Mg4ZnO5 [C2/m], Zn and Mg on each other's sites, charge: 0 | ML-r2SCAN meta-GGA | E_f (close antisite pair) 0.00 eV
amorphous SiO2/HfO2 with an oxide layer of 50% Sc and 50% Tc | ML-r2SCAN meta-GGA (remark: a learned potential made the glass; this method failed a lab check; the HfO2 is largely crystalline) | threshold voltage shift -0.217 V
MgO/In0.25Al0.75N on GaN(0001) | ML-HSE06 with spin–orbit coupling (remark: this method failed a lab check) | conduction band discontinuity ΔE_c (positive if higher in In0.25Al0.75N) -0.95 eV
Re2P5 [P-1, triclinic], Ge_{P} defect, growth conditions giving the lowest defect formation energy | ML-r2SCAN with HSE06 band edges (remark: further charges may be stable) | ΔH_f (E_F = E_VBM + E_g/2) 0.44 eV